1. amorphous CaO/HfO$_{2}$-doped TiO$_{2}$ (12 mol% CaO and 9 mol% HfO$_{2}$): ML-r²SCAN (remark: a learned potential made the glass) static dielectric constant ε$_{0}$ 27.6
2. amorphous Zr71Si18Ti11 oxide: ML-r²SCAN (remark: a learned potential made the glass) static dielectric constant ε$_{0}$ 19.1
3. amorphous Ge$_{44}$As$_{25}$Te$_{21}$Se$_{10}$: ML-r²SCAN (remark: a learned potential made the glass) static dielectric constant ε$_{0}$ 23.7
4. amorphous SnO$_{2}$-In$_{2}$O$_{3}$-ZnO-Ga$_{2}$O$_{3}$ (molar ratio 56.1:12.8:22:9.1): ML-r²SCAN (remark: a learned potential made the glass) static dielectric constant ε$_{0}$ 14.6
5. amorphous Ta67Nb25Ge8 oxide: ML-r²SCAN (remark: a learned potential made the glass) static dielectric constant ε$_{0}$ 18.8
6. amorphous Si$_{0.86}$Y$_{0.14}$O$_{1.03}$N$_{0.6}$: ML-r²SCAN (remark: a learned potential made the glass) static dielectric constant ε$_{0}$ 7.5
7. amorphous Al$_{2}$O$_{3}$-HfO$_{2}$-TiO$_{2}$-Ta$_{2}$O$_{5}$ (molar ratio 43.6:36.1:13.5:6.8): ML-r²SCAN (remark: a learned potential made the glass) static dielectric constant ε$_{0}$ 13.4
8. amorphous Se$_{57}$H$_{43}$ (1.958 g/cm3): ML-r²SCAN (remark: a learned potential made the glass) static dielectric constant ε$_{0}$ 8.3